formula & space group & system & theory & remark & acceptor ionization energy (0/-) [eV] \\
\hline
YCuOSe & P4/nmm, tetragonal & Cu-site Tb & ML-DD-RSH-CAM & further charges may be stable; 4f levels left out & 2.54 \\
Sb2O3 & P2_1/c, monoclinic & Sb-site Ti & ML-HSE06 & further charges may be stable & 3.05 \\
MgAl2Te4 & Pm, monoclinic & Te antisite on the Al site & ML-HSE06 & further charges may be stable & 0.56 \\
ordered BeZn0.5Cd0.5Se2 & Cm, monoclinic & Zn-site Al & ML-r²SCAN+rVV10 with HSE06 band edges & further charges may be stable & 2.85 \\
Zn2SnO4 & P4122 & Li on Zn's site & ML-DD-RSH-CAM & further charges may be stable & 1.90 \\
Mg2Pa2O7 & Fmm2, orthorhombic & Mg antisite on the Pa site & ML-r²SCAN with HSE06 band edges & further charges may be stable & 1.05 \\
Au2CdSiSe2S2 & Fmm2, orthorhombic & vacancy on the Se sublattice & ML-HSE06 & further charges may be stable & 1.48 \\
RbH2AsO4 & Fdd2 & O vacancy & ML-r²SCAN with HSE06 band edges & further charges may be stable & 4.87 \\